Estimated by a model fitted to DFT

Task: estimate the surrogate HSE06 result for the 1NN complex of a single H interstitial with one Si atom in place of a host W atom in 2H-WSe2 [P63/mmc].
Answer: charge-neutral pair binding energy 1.55 eV

Q: What does estimated HSE06 give for the Zn_Ge-V_O pair in α-quartz GeO2?
A: The fixed-charge binding energy for Zn_Ge(-1) + v_O(0) → Zn_Ge–v_O(-1) is 2.31 eV.

Q: What does ML-HSE06 give for Se on O's site next to a vacancy of Zr in zircon (ZrSiO4)?
A: The E_B (neutral) is 5.11 eV.

Task: estimate the surrogate HSE06 result for one Be atom in place of a host Si atom paired with Y substituting for Si at nearest-neighbour distance in β-Si3N4.
Answer: binding energy associated with Be_Si(-2) + Y_Si(-1) → Be_Si–Y_Si(-3) -1 eV

Task: estimate the ML-predicted HSE06 result for the first-neighbour pair formed by a vacancy on the Hf sublattice and interstitial Fe in monoclinic HfO2.
Answer: binding energy for v_Hf(0) + Fe_i(+3) → v_Hf–Fe_i(+3) 2.56 eV

Task: estimate the surrogate HSE06 result for Y on Ga's site next to Y on Ga's site in wurtzite GaN.
Answer: binding energy (positive if they attract) (between neutral defects) -0.11 eV

Task: estimate the ML-predicted HSE06 result for La on Al's site next to Si on Al's site in wurtzite AlN.
Answer: binding energy (positive if they attract) (La_Al(0) + Si_Al(+1) → La_Al–Si_Al(+1)) 0.22 eV

Task: estimate the ML-estimated HSE06 result for a nearest-neighbor pair of substitutional Ta on the Ga sublattice and Cd on the Ga site in zinc-blende GaSb.
Answer: binding energy (positive if they attract) (Fermi level at the conduction band's bottom) 0.02 eV

Q: What does ML-HSE06 give for Zn at a site normally held by Si and a single O interstitial side by side in α-quartz SiO2?
A: The binding energy (Fermi level at mid-gap) is 0.76 eV.

Task: estimate the surrogate HSE06 result for a nearest-neighbor pair of Te in place of one As atom and C in place of one As atom in zinc-blende BAs.
Answer: pair binding energy for a Fermi level at mid-gap 0.57 eV

Task: estimate the ML-HSE06 result for Bi on Si's site next to interstitial Fe in silicon.
Answer: fixed-charge binding energy for Bi_Si(+1) + Fe_i(0) → Bi_Si–Fe_i(+1) 0.03 eV

Task: estimate the ML-estimated HSE06 result for substitutional F on the Te sublattice beside Ca replacing a Cd atom in zinc-blende CdTe [F-43m].
Answer: binding energy (positive if they attract) (Ca_Cd(0) + F_Te(+1) → Ca_Cd–F_Te(+1)) 0.57 eV

Q: What does surrogate HSE06 give for the In_Sr-Zr_Sr pair in tetragonal SrTiO3?
A: The complex binding energy for total charge +3 is 0.04 eV.

Task: estimate the estimated HSE06 result for a single C vacancy as a nearest neighbour of Zn substituting for C in 4H-SiC [P63mc].
Answer: binding energy for Zn_C(-1) + v_C(+2) → Zn_C–v_C(+1) 2.56 eV

Task: estimate the ML-HSE06 result for Al substituting for In next to a single Hf atom replacing In in zinc-blende InP [F-43m].
Answer: neutral-state association energy -0.03 eV

Task: estimate the surrogate HSE06 result for Ti on Mg's site next to interstitial Li in B1 MgO.
Answer: complex binding energy for total charge +1 0.24 eV

Task: estimate the surrogate HSE06 result for the Fe_Ti-V_O complex in anatase TiO2.
Answer: complex binding energy with E_F at mid-gap 0.33 eV

Q: What does surrogate HSE06 give for a nearest-neighbor pair of substitutional Zn on the Zr sublattice and Re replacing a Zr atom in HfZrO4 [Pc] (an ordered alloy)?
A: The energy lowering upon pairing, Re_Zr(+3) + Zn_Zr(0) → Re_Zr–Zn_Zr(+3) is 0.47 eV.

Q: What does estimated HSE06 give for one La atom in place of a host Be atom as a nearest neighbour of the V_O defect in bromellite (BeO)?
A: The association energy for La_Be(0) + v_O(0) → La_Be–v_O(0) is 4.52 eV.

Task: estimate the surrogate HSE06 result for the Ga_Zn substitutional defect directly beside the Ca-on-Zn substitution in wurtzite ZnO.
Answer: binding energy of the +1 complex 0.05 eV

Task: estimate the estimated HSE06 result for Ca on Zr's site next to interstitial Ni in monoclinic ZrO2.
Answer: binding energy of the complex formed via Ca_Zr(-2) + Ni_i(0) → Ca_Zr–Ni_i(-2) 0.44 eV

Task: estimate the ML-HSE06 result for the In_Ga-Zn_Ga pair in beta-Ga2O3 [C2/m].
Answer: binding energy at E_F = the host's own trapped hole's level 0.01 eV

Q: What does ML-predicted HSE06 give for a complex of a Be_Mo substitution and a Ti_Mo substitution in bulk 2H-MoS2?
A: The binding energy of the -1 complex is 0.77 eV.

Q: What does ML-estimated HSE06 give for a V_Al vacancy paired with the Al vacancy in α-Al2O3?
A: The complex binding energy, v_Al(-1) + v_Al(0) → v_Al–v_Al(-1) is 1.37 eV.